{"formula": "Fe impurity in Mo at T = 600 K", "xc": "ML-r2SCAN meta-GGA", "free energy of segregation to grain boundaries [eV]": -0.63}
{"formula": "H impurity in Ir at T = 500 K", "xc": "ML-r2SCAN meta-GGA", "free energy of segregation to grain boundaries [eV]": -0.59}
{"formula": "S impurity in W at T = 500 K", "xc": "ML-r2SCAN meta-GGA", "free energy of segregation to grain boundaries [eV]": -2.94}
{"formula": "Sb impurity in Ti at T = 550 K", "xc": "ML-r2SCAN meta-GGA", "free energy of segregation to grain boundaries [eV]": -0.31}
{"formula": "P impurity in Ru at T = 450 K", "xc": "ML-r2SCAN meta-GGA", "free energy of segregation to grain boundaries [eV]": -1.43}
{"formula": "Se impurity in Al at T = 550 K", "xc": "ML-r2SCAN meta-GGA", "free energy of segregation to grain boundaries [eV]": -0.91}
{"formula": "Cd impurity in Mo at T = 550 K", "xc": "ML-r2SCAN meta-GGA", "free energy of segregation to grain boundaries [eV]": -1.01}
{"formula": "Ru impurity in Ni at T = 800 K", "xc": "ML-r2SCAN meta-GGA", "free energy of segregation to grain boundaries [eV]": -0.23}
{"formula": "Hf impurity in Ti at T = 600 K", "xc": "ML-r2SCAN meta-GGA", "free energy of segregation to grain boundaries [eV]": -0.14}
{"formula": "La impurity in Al at T = 450 K", "xc": "ML-r2SCAN meta-GGA", "free energy of segregation to grain boundaries [eV]": -1.82}
{"formula": "Co in hcp Co at 600 K", "xc": "ML-r2SCAN meta-GGA", "free energy of segregation to grain boundaries [eV]": -0.10}
{"formula": "K impurity in W at T = 800 K", "xc": "ML-r2SCAN meta-GGA", "free energy of segregation to grain boundaries [eV]": -2.69}
{"formula": "F impurity in Al at T = 400 K", "xc": "ML-r2SCAN meta-GGA", "free energy of segregation to grain boundaries [eV]": -0.79}
{"formula": "Mo impurity in Pd at T = 850 K", "xc": "ML-r2SCAN meta-GGA", "free energy of segregation to grain boundaries [eV]": -0.16}
{"formula": "Ba impurity in Au at T = 800 K", "xc": "ML-r2SCAN meta-GGA", "free energy of segregation to grain boundaries [eV]": -1.58}
{"formula": "Mo impurity in Co at T = 450 K", "xc": "ML-r2SCAN meta-GGA", "free energy of segregation to grain boundaries [eV]": -0.28}
{"formula": "Mn impurity in Mo at T = 550 K", "xc": "ML-r2SCAN meta-GGA", "free energy of segregation to grain boundaries [eV]": -0.40}
{"formula": "As in Ni at 550 K", "xc": "ML-r2SCAN meta-GGA", "free energy of segregation to grain boundaries [eV]": -0.64}
{"formula": "Pb impurity in Ir at T = 550 K", "xc": "ML-r2SCAN meta-GGA", "free energy of segregation to grain boundaries [eV]": -1.32}
{"formula": "Cr impurity in Ag at T = 400 K", "xc": "ML-r2SCAN meta-GGA", "free energy of segregation to grain boundaries [eV]": -0.04}
{"formula": "Rh in an hcp Co matrix (T = 400 K)", "xc": "ML-r2SCAN meta-GGA", "free energy of segregation to grain boundaries [eV]": -0.20}
{"formula": "N in Ru at 500 K", "xc": "ML-r2SCAN meta-GGA", "free energy of segregation to grain boundaries [eV]": -1.17}
{"formula": "K impurity in Ti at T = 700 K", "xc": "ML-r2SCAN meta-GGA", "free energy of segregation to grain boundaries [eV]": -0.50}
{"formula": "Cl in Ag at 850 K", "xc": "ML-r2SCAN meta-GGA", "free energy of segregation to grain boundaries [eV]": -0.47}